Estimates, from a fitted model

Room-temperature ML-estimated volume per atom of Mg2AuO3F: 11.87 Å³

In the case of Eu3Al4In2Sb8, the room-temperature ML-estimated thermal conductivity is 1.54 W/(m K).